At the ML-r2SCAN level, MgIn2GaSn2Rh18 (Cm, no. 8) shows a highest plasma frequency of 3.82 eV.